Rough figures, taken from calculations and perturbed at random

Q: What does approximate HSE give for the F<sub>O</sub>–N<sub>O</sub> complex in monoclinic HfO<sub>2</sub>?
A: The (3+/0) charge transition level below the CBM is 4.56 eV.